Surrogate-model predictions

Formula & Method & Remark & Work of separation [J/m²] \\
\hline
P6/mmm ThNi2(0001) on Fm-3m PbF2(111) & ML-estimated r2SCAN+rVV10 & this method failed a lab check: work of separation & 1.32 \\
Fm-3m Cu(100) with a Fm-3m Co2MnSi(110) overlayer & ML-estimated r2SCAN+rVV10 & - & 3.41 \\